Estimated by a model fitted to DFT

{"formula": "trigonal TiSe₂(0001) grown on trigonal MgO₂H₂(0001)", "xc": "estimated r2SCAN+rVV10", "remark": "this method failed a lab check: work of separation", "interface separation energy [J m⁻²]": 0.3}
{"formula": "orthorhombic TlF(001) grown on rhombohedral NaRhO₂(0001)", "xc": "estimated r2SCAN+rVV10", "interface separation energy [J m⁻²]": 0.78}
{"formula": "Cmc21 Bi2SiO5(110) on P212121 GeF2(100)", "xc": "estimated r2SCAN+rVV10", "interface separation energy [J m⁻²]": 0.96}
{"formula": "monoclinic Pt₃Si(110) grown on trigonal Ag₂F(101̄0)", "xc": "estimated r2SCAN+rVV10", "interface separation energy [J m⁻²]": 2.04}
{"formula": "I4/mmm NbPd3(112) on Fm-3m K2Te(111)", "xc": "estimated r2SCAN+rVV10", "remark": "this method failed a lab check: work of separation", "interface separation energy [J m⁻²]": 0.98}
{"formula": "tetragonal Mn₃Ga(001) grown on cubic LaSe(100)", "xc": "estimated r2SCAN+rVV10", "interface separation energy [J m⁻²]": 1.61}
{"formula": "orthorhombic YGe₃(001) grown on rhombohedral Pt₃Te₄(0001)", "xc": "estimated r2SCAN+rVV10", "interface separation energy [J m⁻²]": 0.96}
{"formula": "cubic ScF₃(100) grown on cubic Ge(100)", "xc": "estimated r2SCAN+rVV10", "interface separation energy [J m⁻²]": 0.95}
{"formula": "cubic CsAu(110) grown on cubic PbS(110)", "xc": "estimated r2SCAN+rVV10", "interface separation energy [J m⁻²]": 0.74}
{"formula": "P63mc Ru7B3(0001) on P-3m1 SnS2(0001)", "xc": "estimated r2SCAN+rVV10", "remark": "this method failed a lab check: work of separation", "interface separation energy [J m⁻²]": 3.02}
{"formula": "I4/mmm HfH2(101) on R-3m RbLuS2(0001)", "xc": "estimated r2SCAN+rVV10", "remark": "this method failed a lab check: work of separation", "interface separation energy [J m⁻²]": 0.19}
{"formula": "hexagonal SrAgP(101̄0) grown on rosiaite-type PbSb₂O₆(112̄0)", "xc": "estimated r2SCAN+rVV10", "interface separation energy [J m⁻²]": 0.96}
{"formula": "Pnma PtSi(011) on Fm-3m LiH(100)", "xc": "estimated r2SCAN+rVV10", "remark": "this method failed a lab check: work of separation", "interface separation energy [J m⁻²]": 0.77}
{"formula": "hexagonal Ti(101̄1) grown on orthorhombic Pd₃Te₂(010)", "xc": "estimated r2SCAN+rVV10", "interface separation energy [J m⁻²]": 3.71}
{"formula": "C2/m Nb6C5(021) on Cmcm NbB(010)", "xc": "estimated r2SCAN+rVV10", "interface separation energy [J m⁻²]": 3.88}
{"formula": "P63/mmc CuS(0001) on Pnma SnS(100)", "xc": "estimated r2SCAN+rVV10", "remark": "this method failed a lab check: work of separation", "interface separation energy [J m⁻²]": 0.78}